Approximate values from a learned model for real and hypothetical materials

Calculations on the Pd(001)/ScPO4(100) interface with ML-r2SCAN+rVV10 with HSE06 band edges yield a Schottky barrier Φ_n of 2.61 eV.